Surrogate-model predictions for known or invented materials (not simulated directly):

ML-r²SCAN+rVV10 run on NiAl(110) on TiSi(110) (FeB structure) (remark: this method failed a lab check) finished: ideal work of separation = 2.67 J/m²